Output of a DFT surrogate for real and hypothetical materials.

Calculations on CdTe(100) (F-43m) contacted by TaN(100) (Fm-3m) with ML-r2SCAN+rVV10 with HSE06 band edges (remark: this method failed a lab check) yield an electron barrier height of 0.05 eV.

Calculations on CoF2(110) (P42/mnm) contacted by VRh3(110) (Pm-3m) with ML-r2SCAN+rVV10 with HSE06 band edges (remark: this method failed a lab check) yield an electron barrier height of 2.62 eV.

Calculations on Sr2Ge(100) (Pnma) contacted by Mo(100) (Im-3m) with ML-r2SCAN+rVV10 with HSE06 band edges (remark: this method failed a lab check) yield an electron barrier height of 0.05 eV.

With ML-r2SCAN+rVV10 with HSE06 band edges, we obtain for ZnAl2O4(110) (Fd-3m) contacted by Lu(0001) (P63/mmc), lattice match 2 (remark: this method failed a lab check) an electron barrier height of 1.83 eV.

Calculations on P63/mmc Re(0001) on F-43m YPtSb(100) with ML-r2SCAN+rVV10 with HSE06 band edges (remark: this method failed a lab check) yield an electron barrier height of 0.73 eV.

Calculations on MgWO4(010) (P2/c) contacted by Cu3Au(111) (Pm-3m) with ML-r2SCAN+rVV10 with HSE06 band edges (remark: this method failed a lab check) yield an electron barrier height of 0.96 eV.

With ML-r2SCAN+rVV10 with HSE06 band edges, we obtain for P63/mmc Cr2AlC(0001) on R-3c Al2O3(0001), fit 2 (remark: this method failed a lab check) an electron barrier height of 3.90 eV.

With ML-r2SCAN+rVV10 with HSE06 band edges, we obtain for BaO(100) (Fm-3m) contacted by Ag(111) (Fm-3m), lattice match 2 (remark: this method failed a lab check) an electron barrier height of 1.73 eV.

Calculations on Fm-3m LaTe(100) on F-43m CuI(110) with ML-r2SCAN+rVV10 with HSE06 band edges (remark: this method failed a lab check) yield an electron barrier height of 0.87 eV.

Calculations on Sr2TiO4(001) (I4/mmm) contacted by WN(10-10) (P-6m2) with ML-r2SCAN+rVV10 with HSE06 band edges (remark: this method failed a lab check) yield an electron barrier height of 0.79 eV.

With ML-r2SCAN+rVV10 with HSE06 band edges, we obtain for Si(100) (Fd-3m) contacted by TaSe3(10-1) (P21/m) (remark: this method failed a lab check) an electron barrier height of 0.52 eV.

With ML-r2SCAN+rVV10 with HSE06 band edges, we obtain for RbNdSe2(0001) (R-3m) contacted by W(100) (Im-3m) (remark: this method failed a lab check; 4f levels left out) an electron barrier height of 2.43 eV.

With ML-r2SCAN+rVV10 with HSE06 band edges, we obtain for InPO4(001) (Cmcm) contacted by Pt(110) (Fm-3m) (remark: this method failed a lab check) an electron barrier height of 2.58 eV.

With ML-r2SCAN+rVV10 with HSE06 band edges, we obtain for C2/m TaSb2(001) on Pnnm FeP2(001) (remark: this method failed a lab check) an electron barrier height of 0.79 eV.

With ML-r2SCAN+rVV10 with HSE06 band edges, we obtain for AlSb(100) (F-43m) contacted by TaN(100) (Fm-3m), lattice match 2 (remark: this method failed a lab check) an electron barrier height of 1.11 eV.

With ML-r2SCAN+rVV10 with HSE06 band edges, we obtain for GeSe(100) (Pnma) contacted by Ta4AlC3(0001) (P63/mmc) (remark: this method failed a lab check) an electron barrier height of 0.22 eV.

With ML-r2SCAN+rVV10 with HSE06 band edges, we obtain for BaSrTi2O6(110) (I4mm) [perovskite (100)] contacted by Ta(100) (Im-3m) (remark: this method failed a lab check) an electron barrier height of 0.21 eV.

With ML-r2SCAN+rVV10 with HSE06 band edges, we obtain for Pm-3m CuAu3(110) on Fd-3m C(100), fit 2 (remark: this method failed a lab check) an electron barrier height of 4.34 eV.

With ML-r2SCAN+rVV10 with HSE06 band edges, we obtain for CdS(0001)A (P63mc) contacted by YSi2(10-11) (P6/mmm) (remark: this method failed a lab check) an electron barrier height of 0.33 eV.

Calculations on P4/mmm PdHg(101) on R-3m KPrS2(10-14) with ML-r2SCAN+rVV10 with HSE06 band edges (remark: this method failed a lab check; 4f levels left out) yield an electron barrier height of 1.00 eV.

With ML-r2SCAN+rVV10 with HSE06 band edges, we obtain for SrSi6N8(010) (Imm2) contacted by Fe3Si(110) (Fm-3m) (remark: this method failed a lab check) an electron barrier height of 2.38 eV.

With ML-r2SCAN+rVV10 with HSE06 band edges, we obtain for P21/c MoO2(10-1) on P-3m1 HfSe2(0001) (remark: this method failed a lab check) an electron barrier height of 0.58 eV.

With ML-r2SCAN+rVV10 with HSE06 band edges, we obtain for Fm-3m Cu(111) on I41/amd ScVO4(110) (remark: this method failed a lab check) an electron barrier height of 0.36 eV.

Calculations on NiTiO3(0001) (R-3) contacted by Sc3InN(111) (Pm-3m) with ML-r2SCAN+rVV10 with HSE06 band edges (remark: this method failed a lab check) yield an electron barrier height of 0.75 eV.